ML estimates for possibly hypothetical materials (not calculations).

ML-r2SCAN meta-GGA run on InHfIr2 (#99), (001) surface plane finished: H adsorption energy (r2SCAN) = -0.2 eV